Machine-learning estimates, not calculations

{"compound": "cubic Y2O3", "space_group": "Ia-3", "system": "P on O's site next to a vacancy of Y", "method": "ML-estimated hybrid DFT (HSE06)", "remark": "shallow levels aren't counted", "E(2+/0) - E_VBM [eV]": 2.4}
{"compound": "monoclinic HfO2", "space_group": "P21/c", "system": "As on O's site next to interstitial Cu", "method": "ML-estimated hybrid DFT (HSE06)", "remark": "shallow levels aren't counted", "E(8+/7+) - E_VBM [eV]": 0.65}
{"compound": "bixbyite In2O3", "space_group": "Ia-3", "system": "C on O's site next to Na on In's site", "method": "ML-hybrid DFT (HSE06)", "E_b for neutral defects (energy released on pairing) [eV]": 6.48}
{"compound": "alpha-Al₂O₃", "system": "P_O–P_O complex", "method": "surrogate hybrid DFT (HSE06)", "remark": "shallow levels aren't counted", "E(2+/+) - E_VBM [eV]": 2.93}
{"compound": "2H-WSe₂", "system": "In_W–Naᵢ complex", "method": "estimated hybrid DFT (HSE06)", "E_b for (In_W–Naᵢ)× formed from In_W′ + Naᵢ• (energy released on pairing) [eV]": 0.46}
{"compound": "diamond cubic Si", "space_group": "Fd-3m", "system": "interstitial Fe next to interstitial K", "method": "estimated hybrid DFT (HSE06)", "E_b for Fermi level at the conduction band minimum (energy released on pairing) [eV]": 0.19}
{"compound": "rhombohedral LaAlO3", "space_group": "R-3c", "system": "B on La's site next to interstitial H", "method": "ML-hybrid DFT (HSE06)", "remark": "shallow levels aren't counted", "E(+/−) - E_VBM [eV]": 3.83}
{"compound": "YOF", "space_group": "R-3m", "system": "interstitial As (Asᵢ) diffusion, rhombohedral, q = -1", "method": "ML-DFT (r2SCAN)", "migration barrier [eV]": 1.23}
{"compound": "HfZrO₄", "space_group": "Pc", "system": "V_Hf–V_Zr complex, alloy with ordered site occupancy", "method": "ML-hybrid DFT (HSE06)", "remark": "shallow levels aren't counted", "E_CBM - E(2−/3−) [eV]": 3.58}
{"compound": "cubic InP", "space_group": "F-43m", "system": "N_P–Ti_In complex", "method": "ML-estimated hybrid DFT (HSE06)", "E_b for (N_P–Ti_In)× formed from N_P× + Ti_In× (energy released on pairing) [eV]": 0.13}
{"compound": "wurtzite ZnO", "space_group": "P6₃mc", "system": "N_O–Sr_Zn complex", "method": "ML-estimated hybrid DFT (HSE06)", "remark": "shallow levels aren't counted", "E(3+/0) - E_VBM [eV]": 0.56}
{"compound": "BeO", "space_group": "P63mc", "system": "N migration by the vacancy mechanism, wurtzite, on O's site, paired with a vacancy of O, charge 0", "method": "estimated DFT (r2SCAN)", "migration barrier [eV]": 3.98}
{"compound": "zincblende GaAs", "system": "F_As–V_Ga complex", "method": "surrogate hybrid DFT (HSE06)", "E_b for neutral defects (energy released on pairing) [eV]": 3.29}
{"compound": "alpha-quartz SiO₂", "space_group": "P3₂21", "system": "F_O–Naᵢ complex", "method": "ML-hybrid DFT (HSE06)", "remark": "shallow levels aren't counted", "E(2+/0) - E_VBM [eV]": 3.79}
{"compound": "2H-MoS2", "space_group": "P63/mmc", "system": "Fe on Mo's site next to Li on Mo's site", "method": "surrogate hybrid DFT (HSE06)", "remark": "shallow levels aren't counted", "E_CBM - E(0/−) [eV]": 1.17}
{"compound": "SrTiO₃", "space_group": "I4/mcm", "system": "As–vacancy pair moving on the O sublattice, tetragonal, q = +1", "method": "ML-predicted hybrid DFT (HSE06)", "migration barrier [eV]": 1.35}